Estimated by a model fitted to DFT

| Formula | Symmetry | System | Functional | Remark | Result |
|---|---|---|---|---|---|
| HfSiO4 | I41/amd | Fe on Hf's site next to N on O's site | estimated hybrid DFT (HSE06) | shallow levels aren't counted | transition level above valence band (-2/-3) 4.96 eV |
| 2H-WSe2 | P63/mmc | Al on W's site next to Sc on W's site | ML-estimated hybrid DFT (HSE06) | - | binding energy (positive if they attract) (Fermi level at mid-gap) 0.03 eV |
| hexagonal germanium(IV) oxide | - | V_Ge–Ti_Ge center | ML-estimated hybrid DFT (HSE06) | shallow levels aren't counted | transition level above valence band (+1/0) 1.13 eV |
| ordered Hf0.5Zr0.5O2 | Pc, No. 7 | P_O–Fe_Zr center, ordered alloy | ML-predicted hybrid DFT (HSE06) | shallow levels aren't counted | transition level above valence band (-3/-4) 5.43 eV |
| zinc monoxide | - | H_i–O_Zn center | ML-hybrid DFT (HSE06) | shallow levels aren't counted | transition level above valence band (+2/+1) 0.41 eV |
| Ga2O3 | C2/m | Se migration by the vacancy mechanism, β-phase, on O's site, paired with a vacancy of O, charge 0 | ML-estimated hybrid DFT (HSE06) | - | migration barrier 3.9 eV |
| bixbyite yttrium sesquioxide | - | diffusion of the I_O-V_O complex, 3+ charge state | ML-estimated DFT (r2SCAN) | - | migration barrier 2.25 eV |
| aluminium arsenide | - | As_i–Lu_Al center | surrogate hybrid DFT (HSE06) | - | binding energy (positive if they attract) (Lu_Al(0) + As_i(+2) → Lu_Al–As_i(+2)) 0.27 eV |
| gallium mononitride | - | Fe_i–Cl_N center | ML-predicted hybrid DFT (HSE06) | - | binding energy (positive if they attract) (Fermi level at the conduction band's bottom) 0.3 eV |
| HfO2 | Pca21 | Nb on Hf's site next to interstitial Fe | surrogate hybrid DFT (HSE06) | - | binding energy (positive if they attract) (Nb_Hf(-1) + Fe_i(-1) → Nb_Hf–Fe_i(-2)) 0.58 eV |
| tetragonal zirconium(IV) oxide | - | diffusion of interstitial S, neutral charge state | ML-hybrid DFT (HSE06) | - | migration barrier 0.96 eV |
| MgO | Fm-3m | Ti migration by the interstitial mechanism, rock-salt, charge 0 | estimated hybrid DFT (HSE06) | - | migration barrier 0.55 eV |
| diamond-cubic Ge | Fd-3m | Zn on Ge's site next to interstitial Na | ML-predicted hybrid DFT (HSE06) | - | binding energy (positive if they attract) (Zn_Ge(-2) + Na_i(+1) → Zn_Ge–Na_i(-1)) 0.71 eV |
| BeO | P63mc | Hf migration by the interstitial mechanism, wurtzite, charge +4 | estimated DFT (r2SCAN) | - | migration barrier 2.6 eV |
| gallium(III) antimonide | - | C_i–V_Ga center | estimated hybrid DFT (HSE06) | shallow levels aren't counted | transition level below conduction band (+1/-1) 0.55 eV |
| elemental silicon | - | As_Si–Ag_Si center | surrogate hybrid DFT (HSE06) | shallow levels aren't counted | transition level below conduction band (0/-1) 0.31 eV |
| zircon (ZrSiO4) | - | Li_Zr–F_O center | surrogate hybrid DFT (HSE06) | - | binding energy (positive if they attract) (between neutral defects) 6.07 eV |
| h-BN | P63/mmc | Re on B's site next to a vacancy of N | estimated hybrid DFT (HSE06) | - | binding energy (positive if they attract) (Fermi level at the conduction band's bottom) 4.11 eV |
| zinc telluride | - | Ta_Zn–Ga_Zn center | estimated hybrid DFT (HSE06) | shallow levels aren't counted | transition level above valence band (+2/+1) 1.41 eV |
| rutile tin(IV) oxide | - | H_i–W_Sn center | ML-estimated hybrid DFT (HSE06) | - | binding energy (positive if they attract) (W_Sn(0) + H_i(+1) → W_Sn–H_i(+1)) 0.19 eV |
| α-aluminum(III) oxide | R-3c, No. 167 | Se_O–Fe_Al center | surrogate hybrid DFT (HSE06) | - | binding energy (positive if they attract) (Fe_Al(+1) + Se_O(+2) → Fe_Al–Se_O(+3)) 0.51 eV |
| alpha-quartz SiO2 | P3221 | B on Si's site next to Ga on O's site | ML-estimated hybrid DFT (HSE06) | shallow levels aren't counted | transition level above valence band (-1/-2) 6.19 eV |
| zinc-blende Si0.5Ge0.5 | - | H_i–Sb_Si center, ordered alloy | surrogate hybrid DFT (HSE06) | shallow levels aren't counted | transition level above valence band (+2/0) 0.06 eV |
| 4H-carborundum | - | Se_C–Au_Si center | surrogate hybrid DFT (HSE06) | - | binding energy (positive if they attract) (Fermi level at the valence band's top) 0.87 eV |
| α-tin(II) oxide | P4/nmm, No. 129 | Zn_Sn–Mg_Sn center | ML-predicted hybrid DFT (HSE06) | - | binding energy (positive if they attract) (Mg_Sn(0) + Zn_Sn(0) → Mg_Sn–Zn_Sn(0)) 0.22 eV |
| anatase titanium(IV) oxide | - | Nb_Ti–Na_Ti center | estimated hybrid DFT (HSE06) | shallow levels aren't counted | transition level above valence band (0/-2) 1.38 eV |
| diamond (carbon) | - | Cu_i–Ge_C center | ML-predicted hybrid DFT (HSE06) | - | binding energy (positive if they attract) (between neutral defects) 0.1 eV |
| indium gallium zinc oxide | P2/m, No. 10 | Ti_Ga–Be_Zn center, ordered alloy | estimated hybrid DFT (HSE06) | - | binding energy (positive if they attract) (Be_Zn(0) + Ti_Ga(+1) → Be_Zn–Ti_Ga(+1)) 0.11 eV |
| gallium monoarsenide | - | F_i–Mg_Ga center | ML-hybrid DFT (HSE06) | - | binding energy (positive if they attract) (Mg_Ga(-1) + F_i(+1) → Mg_Ga–F_i(0)) 0.72 eV |
| rhombohedral LaAlO3 | R-3c | Cu on La's site next to a vacancy of La | ML-hybrid DFT (HSE06) | - | binding energy (positive if they attract) (Cu_La(+1) + v_La(0) → Cu_La–v_La(+1)) 1.17 eV |
| zinc-blende InP | F-43m | interstitial H next to interstitial Li | estimated hybrid DFT (HSE06) | shallow levels aren't counted | transition level above valence band (+2/0) 0.82 eV |
| zinc monoselenide | - | Fe_Zn–As_Zn center | surrogate hybrid DFT (HSE06) | - | binding energy (positive if they attract) (As_Zn(-1) + Fe_Zn(0) → As_Zn–Fe_Zn(-1)) 0.22 eV |